| compound | method | remark | result |
|---|---|---|---|
| copper zinc germanium sulfide (001)/Bi$_2$TeO$_6$ (010) heterojunction | ML-r2SCAN+rVV10 with HSE06 band edges | - | valence band offset (Cu<sub>2</sub>ZnGeS<sub>4</sub> relative to Bi<sub>2</sub>TeO<sub>6</sub>) 1.95 eV |
| HfSe<sub>2</sub>(0001) (P-3m1) with a ZrSi<sub>2</sub>(010) (Cmcm) overlayer | ML-r2SCAN+rVV10 with HSE06 band edges | this method failed a lab check | n-type Schottky barrier height 0.13 eV |